Estimated by a model fitted to DFT

According to ML-estimated r2SCAN+rVV10, a PdTe (10-10)/CrN (100) junction (remark: this method failed a lab check: work of separation) has a work of separation (WoS) of 0.81 J m⁻². According to ML-estimated r2SCAN+rVV10, Zn(0001) on SrMoO4(112) (scheelite structure) (remark: this method failed a lab check: a work of adhesion's change between two substrates) has an interfacial cleavage energy of 0.43 J m⁻². According to ML-estimated r2SCAN+rVV10, a Pm (0001)/Ge2Sb2Te5 (0001) junction (remark: this method failed a lab check: work of separation) has a work of separation (WoS) of 1.9 J m⁻². According to ML-estimated r2SCAN+rVV10, a TaGe2 (0001)/NdB6 (111) junction has a work of separation (WoS) of 2.22 J m⁻².